Estimates from a network trained on simulations for known or invented materials

We ran ML-r2SCAN on EuSi2 on Ge(001) and found that its interface energy is 0.10 J/m².
When PdSn4 on an InGaAs2(001) substrate is calculated with ML-r2SCAN, the interface energy is 0.57 J/m².
We ran ML-r2SCAN on HfPd3 on an In2AsP(001) substrate and found that its interface energy is 1.03 J/m².
We ran ML-r2SCAN on VSi2 on an AlN(10-10) substrate and found that its interface energy is 2.69 J/m².
We ran ML-r2SCAN on ZrPt3 on an InGaAs2(001) substrate and found that its interface energy is 1.00 J/m².
We ran ML-r2SCAN on NiZn on AlN(0001) and found that its interface energy is 1.95 J/m².
We ran ML-r2SCAN on Pd on a GaP(110) substrate and found that its interface energy is -1.73 J/m².
We ran ML-r2SCAN on ZrNi2Ga on an AlGaAs2(001) substrate and found that its interface energy is 0.45 J/m².
When Hf on an AlAs(001) substrate is calculated with ML-r2SCAN, the interface energy is -0.04 J/m².
We ran ML-r2SCAN on VP on a Ge(110) substrate and found that its interface energy is 1.54 J/m².
We ran ML-r2SCAN on TiRu on an InAlAs2(001) substrate and found that its interface energy is 1.03 J/m².
We ran ML-r2SCAN on Hf2Pd on GaN(10-10) and found that its interface energy is -0.54 J/m².
When LaNi3 on a BAs(001) substrate is calculated with ML-r2SCAN, the interface energy is -0.60 J/m².
When HfNi2Si2 on an AlGaN2(000-1) substrate is calculated with ML-r2SCAN, the interface energy is 0.34 J/m².
We ran ML-r2SCAN on Zr2Si on a BP(001) substrate and found that its interface energy is 0.93 J/m².
We ran ML-r2SCAN on Bi on a ZnTe(110) substrate and found that its interface energy is 0.52 J/m².
We ran ML-r2SCAN on Sm on a SiGe(110) substrate and found that its interface energy is -2.27 J/m².
We ran ML-r2SCAN on HfGa2 on a 4H-SiC(0001) substrate and found that its interface energy is 1.82 J/m².
When LaSe on a BeTe(110) substrate is calculated with ML-r2SCAN, the interface energy is -0.20 J/m².
We ran ML-r2SCAN on Zr5Si3 on an AlN(10-10) substrate and found that its interface energy is 2.06 J/m².
When Ti3Ga on a c-BN(001) substrate is calculated with ML-r2SCAN, the interface energy is 1.95 J/m².
When CuS on a c-BN(001) substrate is calculated with ML-r2SCAN, the interface energy is 3.97 J/m².
When NbGa3 on an AlSb(110) substrate is calculated with ML-r2SCAN, the interface energy is 1.15 J/m².
When VB2 on a CdS(10-10) substrate is calculated with ML-r2SCAN, the interface energy is 1.28 J/m².
When Mg on CdS(000-1) is calculated with ML-r2SCAN, the interface energy is -1.81 J/m².
When Cr3Ga on a GaP(110) substrate is calculated with ML-r2SCAN, the interface energy is 1.51 J/m².
We ran ML-r2SCAN on Zr3Ga2 on an AlGaSb2(001) substrate and found that its interface energy is 0.28 J/m².
When V3Pd on a H-terminated diamond(001) substrate is calculated with ML-r2SCAN, the interface energy is 2.52 J/m².
When PdGa on an O-terminated diamond(110) substrate is calculated with ML-r2SCAN, the interface energy is 1.03 J/m².
We ran ML-r2SCAN on TiSi on an AlGaAs2(001) substrate and found that its interface energy is 0.88 J/m².
When Zr5Si3 on a BAs(001) substrate is calculated with ML-r2SCAN, the interface energy is 0.61 J/m².
We ran ML-r2SCAN on Co on AlSb(001) and found that its interface energy is 1.58 J/m².